Surrogate-model predictions

With ML-predicted HSE06, we obtain for sodium on the hafnium site adjacent to tantalum on the hafnium site in m-HfO2 (remark: shallow levels aren't counted) a trap level Et − Ev (2−/3−) of 5.26 eV.

Calculations on magnesium on the silicon site adjacent to interstitial vanadium in 4H-SiC with ML-predicted HSE06 (remark: shallow levels aren't counted) yield a trap level Et − Ev (2+/+) of 0.15 eV.